Estimates, from a fitted model

For each compound: ML-estimated bulk modulus [GPa]; ML-estimated heat conductivity [W/m·K]
Na2ZnO4 is 55 2.37
RbI3 is 6.3 0.457
orthorhombic Ba0.75Sr0.25SO4 [#62] is 57 1.89
Sr2MgCu2(LuO4)2 is 126 2.72
POF is 9.3 3.65
TiNbRuC is 243 22.0
Au3Se4 is 31.4 1.09
tetragonal Ho2FeCo4Si2 [#139] is 136 8.6
CaO6 is 24.5 1.99
Ti3Al2Ni3S12 is 72 1.68
Sn0.02Pb0.98Se is 52 1.59
cubic Mg0.12Cu0.88O [#225] is 137 3.96
SrFe2Se4O12 is 46.1 2.32
Ge6O4BrN3 [Pnma] is 49.8 4.30
LaZrSb2 is 76 10.8
Fe(NbS3)3 is 58 3.20
Nd2BiC is 71 2.71
Sr0.2Ca0.8GeO3 is 143 2.71
ZrCoAs is 166 7.8
Ti0.8Zr0.2C0.94 is 233 33.9
As2S is 13.3 2.94
NiSe3V is 57 1.84
LaBr2.52F0.48 is 33.6 1.14
CoH2SeO5 is 47.5 2.29